A fitted model's guesses for known or invented materials (not first-principles results):

amorphous C28Ba27Au26Al19 oxide by ML-r2SCAN+rVV10 (remark: a learned potential made the glass) → formation energy per atom (E_form) -2.4 eV/atom
43.9Y2O3–48.5ZrO2–7.6Nb2O5 glass (mol%) by ML-r2SCAN+rVV10 (remark: a learned potential made the glass) → formation energy per atom (E_form) -3.7 eV/atom
amorphous Ga87Al13 oxynitride with 35% N by ML-r2SCAN+rVV10 (remark: a learned potential made the glass) → formation energy per atom (E_form) -1.6 eV/atom
57HfO2–43SiO2 glass (mol%) by ML-r2SCAN+rVV10 (remark: a learned potential made the glass) → formation energy per atom (E_form) -3.4 eV/atom
amorphous Si78Sn22 oxide by ML-r2SCAN+rVV10 (remark: a learned potential made the glass) → formation energy per atom (E_form) -2.6 eV/atom
amorphous Y44Zr38Ta18 oxide by ML-r2SCAN+rVV10 (remark: a learned potential made the glass) → formation energy per atom (E_form) -3.7 eV/atom
64.7GeO2–15.6Y2O3–19.7ZrO2 glass (mol%) by ML-r2SCAN+rVV10 (remark: a learned potential made the glass) → formation energy per atom (E_form) -2.6 eV/atom
Si0.65La0.35O0.748N0.718 glass by ML-r2SCAN+rVV10 (remark: a learned potential made the glass) → formation energy per atom (E_form) -2.3 eV/atom
Fe55B14Te17Zr14 glass by ML-r²SCAN (remark: a learned potential made the glass) → formation energy per atom (E_form) -0.1 eV/atom
amorphous Hf68Al20Mg12 oxynitride with 5% N by ML-r2SCAN+rVV10 (remark: a learned potential made the glass) → formation energy per atom (E_form) -3.5 eV/atom
78.8HfO2–21.2Y2O3 glass (mol%) by ML-r2SCAN+rVV10 (remark: a learned potential made the glass) → formation energy per atom (E_form) -3.8 eV/atom
Si94Mo6 glass (ρ = 2.335 g/cm³) by ML-r2SCAN+rVV10 (remark: a learned potential made the glass) → formation energy per atom (E_form) 0.2 eV/atom
amorphous Al50Co38B12 oxynitride with 60% N by ML-r2SCAN+rVV10 (remark: a learned potential made the glass) → formation energy per atom (E_form) -1.5 eV/atom
38.8Ta2O5–33.6Ga2O3–27.6TeO2 glass (mol%) by ML-r2SCAN+rVV10 (remark: a learned potential made the glass) → formation energy per atom (E_form) -2.4 eV/atom
amorphous Ge28Ga9Te63 by ML-r2SCAN+rVV10 (remark: a learned potential made the glass) → formation energy per atom (E_form) 0.0 eV/atom
72.1La2O3–20.2Sc2O3–7.7ZrO2 glass (mol%) by ML-r2SCAN+rVV10 (remark: a learned potential made the glass) → formation energy per atom (E_form) -3.7 eV/atom